formula; symmetry; case; method; remark; result
Zn2GeSe2F2; P-4m2; -; ML-r2SCAN+rVV10; -; valence-band hole effective mass within the ab plane 0.5 m₀
D03 Cu3Sb; -; -; ML-r²SCAN; -; imaginary part of the interband dielectric function at 1 eV 17
Fm-3m NiSi2(111) on Cmc21 Bi2SiO5(110), fit 2; -; -; ML-r2SCAN+rVV10; -; shortest nearest-neighbor distance across the interface 1.6 Å
Ag1 O12 Sb3 Ti2; R-3c, rhombohedral; -; ML-r2SCAN shifted to the HSE06 gap; -; static index of refraction (electronic only) 2.0
Hf4 Pt1 Zn1; P4/mmm, tetragonal; -; ML-r²SCAN; -; imaginary part of the interband dielectric function at 1.5 eV 23
NaSc(BH4)4; Ccc2; -; ML-r2SCAN shifted to the HSE06 gap; -; refractive index for 589 nm light polarised parallel to the c-axis 1.6
YMoO3; Pnma; -; ML-r2SCAN+U; -; widest gap in the phonon density of states 34 1/cm
Hf2Al2As; P4/mbm; -; ML-r²SCAN; -; dip reflectance 49 %
Rh2 Sn3; I4/mmm, tetragonal; -; ML-r²SCAN; -; spectral reflectance R(λ) at 633 nm 49 %
Mo1 O3; Pna2_1, orthorhombic; Mo-site Sb, at the allowed chemical potentials that minimize its formation energy; ML-r2SCAN with HSE06 band edges; further charges may be stable; defect formation energy at the valence band maximum (q = +2) -0.1 eV
Cl5 Rh1 Sn1; P2_12_12_1, orthorhombic; -; ML-r2SCAN shifted to the HSE06 gap; -; ideal solar cell efficiency for a 0.5 μm thick absorber with direct absorption only 4 %
Cr1 O8 Rb1 Se2; C2/m, monoclinic; -; ML-r2SCAN+U shifted to the HSE06 gap; -; direct optical absorption onset E_onset at 1 μm⁻¹ 4.8 eV
Bi4 O1 Zr1; C2/c, monoclinic; -; ML-r²SCAN; -; volume 29 Å^3/atom
N2 Np2 Sn1; I4/mmm, tetragonal; -; ML-r²SCAN; -; spectral reflectance R(λ) at 550 nm 41 %
As2 Ba3 Ge3; Cmcm, orthorhombic; -; ML-r2SCAN+rVV10; -; SOC-corrected cohesive energy 3.9 eV atom⁻¹
Ag3 Al3 Ca4 Mg2 Te12; I-42m, tetragonal; -; ML-r²SCAN; -; elastic modulus 31 GPa
Hf1 Rh3 Ti2; Pnnm, orthorhombic; -; ML-r²SCAN; -; spectral reflectance R(λ) at 633 nm 52 %
La3 Ni8 Zr1; R3m, rhombohedral; -; ML-r²SCAN; -; mean ε2 over 800–2500 nm (interband only, no Drude term) 52
Ba3 Ga2 Si2; P4/mmm, tetragonal; -; ML-r²SCAN; -; max. plasma freq. 2.8 eV
F6 Li3 Tl1; P2_1/c, monoclinic; -; ML-r2SCAN+rVV10; -; magnetization M 0.00 μB per atom
Al1 Hf1 Ni2; I4/mmm, tetragonal; -; ML-r²SCAN; -; L* value 72
Au1 O1 Sr3; Pm-3m, cubic; -; ML-r²SCAN; -; spectral reflectance R(λ) at 550 nm 27 %
Ca3VN3(001) [Cmcm]/HfSe3(001) [P2_1/m] interface; -; -; ML-r2SCAN+rVV10 with HSE06 band edges; -; Ec(film) - Ec(substrate) 0.9 eV
MnWSe2S2; P-6m2; -; ML-r2SCAN+rVV10; -; widest gap in the phonon density of states 26 1/cm